compound, symmetry, theory, work function Φ [eV]
In2 Na3 Sb3(110), Cmcm, ML-r²SCAN, 3.6